Surrogate-model predictions

Re on Hf's site next to interstitial H in monoclinic HfO2 (P21/c) was studied in ML-predicted HSE06 (remark: shallow levels aren't counted), where its (+4/+3) level relative to the valence band maximum equals 1.69 eV.